Machine-learning estimates for known or invented materials

When tetragonal NiF2(101)/hexagonal MoTe2(0001) is calculated with ML-r²SCAN+rVV10 with HSE06 band edges, the hole barrier from NiF2 into MoTe2 is -3.20 eV. When rhombohedral RbSmO2(10-14)/cubic GaAs(110) is calculated with ML-r²SCAN+rVV10 with HSE06 band edges (remark: 4f levels left out), the hole barrier from RbSmO2 into GaAs is -1.53 eV. We ran ML-r²SCAN+rVV10 with HSE06 band edges on hexagonal K3Bi(0001)/tetragonal BaSe3(100), fit 2 and found that its hole barrier from K3Bi into BaSe3 is 1.31 eV. We ran ML-r²SCAN+rVV10 with HSE06 band edges on tetragonal BaHI(001)/orthorhombic BaZnOS(010) and found that its hole barrier from BaHI into BaZnOS is 0.10 eV. We ran ML-r²SCAN+rVV10 with HSE06 band edges on Fm-3m HfO2(110) on Fm-3m K2PtCl6(100) and found that its hole barrier from HfO2 into K2PtCl6 is 0.67 eV. We ran ML-r²SCAN+rVV10 with HSE06 band edges on orthorhombic TlF(100)/rhombohedral AlF3(11-20) and found that its hole barrier from TlF into AlF3 is 6.50 eV. We ran ML-r²SCAN+rVV10 with HSE06 band edges on rhombohedral Sb2Te2Se(0001)/tetragonal SnO2(101), fit 2 and found that its hole barrier from Sb2Te2Se into SnO2 is 2.90 eV. When trigonal SrMg2N2(10-11)/tetragonal InGaAs2(100) [zincblende (110)] is calculated with ML-r²SCAN+rVV10 with HSE06 band edges, the hole barrier from SrMg2N2 into InGaAs2 is -0.34 eV. When R-3m LaSb5O12(10-14) on R-3c TeO3(10-11) is calculated with ML-r²SCAN+rVV10 with HSE06 band edges, the hole barrier from LaSb5O12 into TeO3 is 0.96 eV. We ran ML-r²SCAN+rVV10 with HSE06 band edges on Ibam Ba2ZnAs2(010) on Fd-3m Ge(110), fit 3 and found that its hole barrier from Ba2ZnAs2 into Ge is -0.63 eV. We ran ML-r²SCAN+rVV10 with HSE06 band edges on monoclinic In6S7(101)/monoclinic CaTiSiO5(100) and found that its hole barrier from In6S7 into CaTiSiO5 is 3.59 eV. We ran ML-r²SCAN+rVV10 with HSE06 band edges on orthorhombic Te2SO7(010)/brownmillerite Ca2Al2O5(010) and found that its hole barrier from Te2SO7 into Ca2Al2O5 is -2.37 eV. We ran ML-r²SCAN+rVV10 with HSE06 band edges on rhombohedral BaTiO3(11-20)/tetragonal BaZrN2(001), fit 2 and found that its hole barrier from BaTiO3 into BaZrN2 is -3.17 eV. When tetragonal AgInSe2(101)/cubic Si(100), fit 2 is calculated with ML-r²SCAN+rVV10 with HSE06 band edges, the hole barrier from AgInSe2 into Si is -0.36 eV. When cubic RbHgF3(110)/monoclinic BaBiO3(10-1) is calculated with ML-r²SCAN+rVV10 with HSE06 band edges, the hole barrier from RbHgF3 into BaBiO3 is -1.54 eV. When rhombohedral RbTmS2(10-14)/orthorhombic P2O5(100) is calculated with ML-r²SCAN+rVV10 with HSE06 band edges (remark: 4f levels left out), the hole barrier from RbTmS2 into P2O5 is 6.00 eV.